ML-r2SCAN meta-GGA predicts that LiAl2Ga2 (P-3m1) has an ωp of 6.32 eV.

an ML model of a dielectric-dependent hybrid+SOC gives the interface of PbSnO3 with YxBi1−xScO3 (x = 0.5) (substrate: BiScO3(001)) (remark: this method failed a lab check) an Ev(PbSnO3) - Ev(Y0.5Bi0.5ScO3) of -0.21 eV.

ML-r2SCAN meta-GGA predicts that SrAl2GeO6 (C2/c) (for T = 300 K) has an isotopically pure κph of 2.75 W m-1 K-1.

ML-r2SCAN meta-GGA predicts that RbPaNpO6 (Imma) has an average electron effective mass of 6.5 m_0.

ML-r2SCAN+rVV10 predicts that a (100) slab of Ca4As2O (I-42d) has an ionisation energy of 3.39 eV.

an ML model of a dielectric-dependent hybrid+SOC gives the interface of Ba0.5Pb0.5Zr0.5Ge0.5O3 with KNbO3 (substrate: SrSnO3(001)) (remark: this method failed a lab check) an Ec(KNbO3) - Ec(Ba0.5Pb0.5Zr0.5Ge0.5O3) of -2.00 eV.

an ML model of a dielectric-dependent hybrid+SOC gives the interface of NaTaxSb1−xO3 (x = 0.5) with KTaxSb1−xO3 (x = 0.5) (substrate: SrTiO3(001)) (remark: this method failed a lab check) an Ec(KTa0.5Sb0.5O3) - Ec(NaTa0.5Sb0.5O3) of 0.11 eV.

ML-HSE06 on a learned potential's paths predicts that cadmium diffusion via vacancies in cadmium sulfide (P3221) (ion charge: 2, path: the easiest) has an E_mig of 0.58 eV.

ML-HSE06 hybrid DFT gives NaVIr2O6 (C2/c) a high-frequency dielectric constant ε∞ of 6.70.

ML-HSE06 hybrid DFT gives Zn(Al) in ordered Ga0.5Al1.5O3 (P-1) (remark: further charges may be stable) a (0/1-) acceptor level above the valence band of 0.91 eV.

ML-HSE06 hybrid DFT gives H(i) in gallium fluoride (P63/m) (remark: further charges may be stable) a (1+/0) donor level above the valence band of 6.57 eV.

ML-RPBE predicts that a (210) slab of titanium monosilicide (Pnma) has a ΔE_Cl (RPBE) of -1.21 eV.

ML-r2SCAN+rVV10 predicts that CaF2-type NiSi2(111) on a cubic BaTe(100) substrate (remark: this method failed a lab check) has an ideal work of separation (W_sep) of 0.62 J/m^2.

ML-r2SCAN meta-GGA predicts that Ba8Bi15PO48 (P312) has a ΔHf of -1.56 eV atom⁻¹.

ML-HSE06 hybrid DFT predicts that Hf16CuSnSbTeO37 (P2/m) has a high-frequency dielectric constant ε∞ of 4.63.

ML-r2SCAN+U predicts that BaCaNb4O12 (R3) has a rigidity modulus of 58 GPa.

ML-r2SCAN meta-GGA predicts that LuSi on InAs(001) has an interfacial energy of -0.16 J/m^2.

ML-r2SCAN+rVV10 with HSE06 band edges gives Sn on Bi's site in Bi2MgTe4 (R-3m) (in the growth that favours it most) (remark: further charges may be stable) a formation energy with the Fermi level at midgap of -0.01 eV.

ML-r2SCAN meta-GGA gives La4YHf4Cl10 (I4/mmm) a bulk modulus of 38.8 GPa.

an ML model of the study of a defect (r2SCAN+rVV10, against HSE06's band edges) gives Li(Zn) in ordered Cd0.75Zn0.25Te (I-42m) (remark: further charges may be stable) a formation energy of the defect with the Fermi level at mid-gap, under growth conditions that favour it of 0.06 eV.

ML-r2SCAN+U predicts that a (0001) slab of NiPdF6 (R-3) (from the bulk band edges) has an ionisation energy of 10.45 eV.

ML-HSE06 hybrid DFT gives amorphous Si32.6Sc2.5O57.2N7.8 (remark: a learned potential made the glass) a predicted band gap including tail states of 4.90 eV.

ML-r2SCAN meta-GGA predicts that CaAu2In (Fm-3m) has an ωp of 7.19 eV.

ML-r2SCAN meta-GGA predicts that Y3Ge3O10F (P21/c) has a high-frequency dielectric constant ε∞ of 3.29.